# Learned estimates of DFT results for possibly hypothetical materials (not calculations)

formula & theory & remark & electron barrier [eV] \\
\hline
TiFe/AlP (001) interface & ML-r2SCAN with HSE06 band edges & this method failed a lab check & 0.5 \\
NbPt2/InAlAs2 (110) interface & ML-r2SCAN with HSE06 band edges & this method failed a lab check & 0.5 \\
TaRu/Ga2AsP (110) interface & ML-r2SCAN with HSE06 band edges & this method failed a lab check & 1.0 \\
TiP/Si (100) interface, with interfacial Sn & ML-r2SCAN with HSE06 band edges & this method failed a lab check & 0.4 \\
ZrPd3/N-terminated diamond (100) interface & ML-r2SCAN with HSE06 band edges & this method failed a lab check & 3.4 \\
Ti5Si3/diamond (100) interface & ML-r2SCAN with HSE06 band edges & this method failed a lab check & 3.8 \\
V3Rh/Si (100) interface, with interfacial Se & ML-r2SCAN with HSE06 band edges & this method failed a lab check & 0.5 \\
ZrW2/AlGaN2 (10-10) interface & ML-r2SCAN with HSE06 band edges & this method failed a lab check & 1.6 \\